{"compound": "Ga2AlPSe3", "space_group": "Cm", "system": "(001) surface", "method": "ML-r²SCAN", "surface energy σ [J m-2]": 0.52}
{"compound": "H32C26N2O3", "space_group": "P-3", "system": "(0001) surface plane, from the bulk band edges", "method": "ML-HSE06", "ionisation energy [eV]": 5.24}
{"compound": "Ni8ZrLa3", "space_group": "R3m", "method": "ML-r²SCAN", "shear modulus G [GPa]": 35.8}
{"compound": "Mo6HgCaS8", "space_group": "P-1", "method": "ML-r2SCAN+rVV10", "shear modulus G [GPa]": 31.7}